Estimates, from a fitted model

Columns: ML-estimated shear modulus G [GPa]; ML-estimated modulus of compression [GPa]; ML-estimated average atomic volume [Å³/atom]; ML-estimated characteristic Debye temperature [kelvins]
Li2H4Ni2C6O14 is 26.2 40.6 9.88 451
Ho3Tl is 26.3 54 27.7 173
Ga2Nd2O13Si3Sr is 66 136 12.05 514